Predictions of a model fitted to DFT (not simulated directly):

Formula  Theory  Remark  Result
non-crystalline As29Te71  ML-r2SCAN+D3  a learned potential made the glass  estimated Eg excluding tail states 0.9 eV
non-crystalline SiScAlOxNy (Si:Sc:Al = 81:13:6, O:N = 74:26)  ML-HSE06  a learned potential made the glass  estimated bandgap with tail states 4.4 eV
amorphous Al57Sr23Sb20 oxide  ML-HSE06  a learned potential made the glass  estimated bandgap with tail states 4.5 eV
non-crystalline Ta0.88Si0.12O2.44  ML-HSE06  a learned potential made the glass  estimated bandgap with tail states 4.6 eV
non-crystalline Ti0.57Al0.26Y0.17O1.785  ML-HSE06  a learned potential made the glass  estimated bandgap with tail states 4.2 eV
amorphous Ge30Si3Se67  ML-HSE06  a learned potential made the glass  estimated Eg excluding tail states 2.3 eV
amorphous As31Si15Ge3Se51  ML-HSE06  a learned potential made the glass  estimated Eg excluding tail states 2.3 eV
amorphous Sc68Si32 oxide  ML-HSE06  a learned potential made the glass  estimated bandgap with tail states 5.4 eV
non-crystalline Ti0.39Sr0.37Si0.24O1.63  ML-r²SCAN  a learned potential made the glass  estimated bandgap with tail states 3.4 eV
amorphous Si9Se91  ML-r2SCAN+D3  a learned potential made the glass  estimated Eg excluding tail states 1.7 eV
non-crystalline Ge9S66Si25  ML-r2SCAN+D3  a learned potential made the glass  estimated Eg excluding tail states 2.7 eV
non-crystalline As7Ge11Te82  ML-r2SCAN+D3  a learned potential made the glass  estimated Eg excluding tail states 0.9 eV
non-crystalline Si0.51Ta0.25Y0.24O2.005  ML-r²SCAN  a learned potential made the glass  estimated bandgap with tail states 4.1 eV
non-crystalline As29Ge25S46  ML-r2SCAN+D3  a learned potential made the glass  estimated Eg excluding tail states 1.8 eV
non-crystalline SiTaOxNy (Si:Ta = 97:3, O:N = 87:13)  ML-HSE06  a learned potential made the glass  estimated bandgap with tail states 4.5 eV
non-crystalline Mg0.64Y0.15Si0.12Sc0.09O1.24  ML-HSE06  a learned potential made the glass  estimated bandgap with tail states 4.9 eV
non-crystalline As5Ge24S71  ML-r2SCAN+D3  a learned potential made the glass  estimated Eg excluding tail states 2.4 eV
non-crystalline SiTaOxNy (Si:Ta = 72:28, O:N = 90:10)  ML-r²SCAN  a learned potential made the glass  estimated bandgap with tail states 3.0 eV
non-crystalline GaMgOxNy (Ga:Mg = 52:48, O:N = 63:37)  ML-r²SCAN  a learned potential made the glass  estimated bandgap with tail states 2.3 eV
amorphous Si65Sr35 oxynitride with 40% N  ML-r²SCAN  a learned potential made the glass  estimated bandgap with tail states 3.2 eV
non-crystalline As48Ge25Sb14Te13  ML-r2SCAN+D3  a learned potential made the glass  estimated Eg excluding tail states 1.1 eV
amorphous Ti60Sb40 oxide  ML-HSE06  a learned potential made the glass  estimated bandgap with tail states 3.8 eV
non-crystalline Ge15Sb22Se15Te48  ML-r2SCAN+D3  a learned potential made the glass  estimated Eg excluding tail states 1.1 eV
amorphous S25As13Te51Se11  ML-HSE06  a learned potential made the glass  estimated Eg excluding tail states 1.5 eV